## Fe₈₀P₁₂Mo₈ metallic glass
ML-r²SCAN results
remark: a learned potential made the glass; the modulus is about 15% above a fully relaxed glass's
elastic modulus: 148 GPa

## amorphous 50TeO₂-37SiO₂-13TiO₂ (mol%)
ML-r2SCAN+rVV10 results
remark: a learned potential made the glass
elastic modulus: 55 GPa